Estimates for ideal, clean interfaces

At the ML-predicted r2SCAN+rVV10 level, PtGe2(010) [Pnnm] covered by Co2FeAl(111) [Fm-3m] shows a work of separation of 3.28 J/m².